Estimates for ideal, clean interfaces

Calculations on P63/mmc Be(0001) on I-42d CuPN2(100) with ML-predicted r2SCAN+rVV10 (remark: this method failed a lab check: work of separation) yield a separation work of 2.5 J m⁻².

Calculations on KNbO3 (010) (Amm2) covered by Sb2Se3 (101) (Pnma) with ML-predicted r2SCAN+rVV10 yield a separation work of 0.43 J m⁻².

Calculations on CuInS2 (110) (I-42d) covered by Cu (110) (Fm-3m) with ML-predicted r2SCAN+rVV10 (remark: this method failed a lab check: work of separation) yield a separation work of 1.53 J m⁻².

Calculations on In (001) (I4/mmm) covered by SiTe2 (0001) (P-3m1) with ML-predicted r2SCAN+rVV10 yield a separation work of 0.73 J m⁻².

With ML-predicted r2SCAN+rVV10, we obtain for Ti2N (110) (P4_2/mnm) covered by MnAs (10-10) (P6_3/mmc) a separation work of 3.22 J m⁻².

With ML-predicted r2SCAN+rVV10, we obtain for Ga2Te5 (121) (I4/m) covered by Ti2O (0001) (P-3m1) (remark: this method failed a lab check: work of separation) a separation work of 3.19 J m⁻².

With ML-predicted r2SCAN+rVV10, we obtain for NaLuS2 (10-14) (R-3m) covered by Ni3S2 (10-11) (R32) (remark: this method failed a lab check: work of separation) a separation work of 1.09 J m⁻².

Calculations on P63/mmc Ru(10-11) on P6/mmm YB2(10-11) with ML-predicted r2SCAN+rVV10 yield a separation work of 3.99 J m⁻².

With ML-predicted r2SCAN+rVV10, we obtain for Cr3C2 (100) (Pnma) covered by ScSe (100) (Fm-3m) a separation work of 2.35 J m⁻².

With ML-predicted r2SCAN+rVV10, we obtain for YbIn (100) (Pm-3m) covered by LaMg (100) (Pm-3m) a separation work of 2.13 J m⁻².

Calculations on VB2 (10-11) (P6/mmm) covered by TaS2 (0001) (P6_3/mmc) with ML-predicted r2SCAN+rVV10 yield a separation work of 0.98 J m⁻².

Calculations on Be(0001) on B-ended ScB2(0001) (aluminium diboride structure) with ML-predicted r2SCAN+rVV10 (remark: this method has passed no lab check, and failed one on pairs that react) yield an ideal work of separation (W_sep) of 4.43 J m⁻².

With ML-predicted r2SCAN+rVV10, we obtain for AgGaTe2 (101) (I-42d) covered by WP2 (111) (Cmc2_1) (remark: this method failed a lab check: work of separation) a separation work of 1.18 J m⁻².

Calculations on Cmcm YSi(010) on Pnma ZrPtGe(001) with ML-predicted r2SCAN+rVV10 yield a separation work of 3.04 J m⁻².

With ML-predicted r2SCAN+rVV10, we obtain for I4/mcm CoSn2(110) on P6/mmm YCu5(11-21) a separation work of 2.51 J m⁻².

With ML-predicted r2SCAN+rVV10, we obtain for SnF3 (100) (Fm-3m) covered by NiB (010) (Cmcm) (remark: this method failed a lab check: work of separation) a separation work of 0.48 J m⁻².